A fitted model's guesses for known or invented materials (not calculations).

Formula & Symmetry & System & Theory & Remark & Defect formation energy at the valence band maximum (q = +1) [eV] \\
\hline
Ti2Ni2GaSb & I-42d & Te on Sb's site, in the growth that favours it most & ML-r²SCAN with HSE06 band edges & further charges may be stable & -0.3 \\
Y$_3$Au$_3$Bi$_4$ & I$\bar{4}$3d & Ba replacing Au (Ba$_{Au}$), under the most favorable growth conditions for the defect & ML-r²SCAN+rVV10 with HSE06 band edges & further charges may be stable & 5.5 \\
Hf$_2$N$_2$S & Immm & F replacing S (F$_{S}$), under the most favorable growth conditions for the defect & ML-r²SCAN with HSE06 band edges & further charges may be stable & -0.6 \\
NaDySe$_2$ & R$\bar{3}$m & F replacing Se (F$_{Se}$), under the most favorable growth conditions for the defect & ML-r²SCAN+rVV10 with HSE06 band edges & further charges may be stable & -1.3 \\
cadmium metasilicate & P$\bar{1}$ & Cl replacing O (Cl$_{O}$), under the most favorable growth conditions for the defect & ML-r²SCAN with HSE06 band edges & further charges may be stable & -1.1 \\
Ba2CaTeO6 & Fm-3m & Cl on O's site, in the growth that favours it most & ML-r²SCAN with HSE06 band edges & further charges may be stable & -0.3 \\
Bi$_2$MgS$_4$ & C2/m & Bi monovacancy (V$_{Bi}$), under the most favorable growth conditions for the defect & ML-r²SCAN with HSE06 band edges & further charges may be stable & 0.9 \\
Hf$_7$Mo(P$_2$O$_7$)$_8$ & P1 & Nb replacing Hf (Nb$_{Hf}$), under the most favorable growth conditions for the defect & ML-r²SCAN with HSE06 band edges & further charges may be stable & -1.0 \\
MgCN2 & R-3m & interstitial H, in the growth that favours it most & ML-r²SCAN with HSE06 band edges & further charges may be stable & 0.0 \\
RbSnBi & C222$_1$ & Rb on the Sn site (Rb$_{Sn}$), under the most favorable growth conditions for the defect & ML-r²SCAN with HSE06 band edges & further charges may be stable & 1.4 \\
gallium tantalate & C2/m & H interstitial (H$_{i}$), under the most favorable growth conditions for the defect & ML-r²SCAN with HSE06 band edges & further charges may be stable & -2.5 \\
MgSnO3 & R3c & Dy on Sn's site, in the growth that favours it most & ML-r²SCAN with HSE06 band edges & further charges may be stable & 2.4 \\